Properties predicted by machine learning for real and hypothetical materials (not simulated directly):

* AgFeS2 (space group I-42d), neutral S vacancy, S-rich: ML-HSE defect formation energy 2.5 eV
* amorphous Si69Al31 oxynitride with 13% N: an ML model of a learned potential mass density 2.5 g/cm^3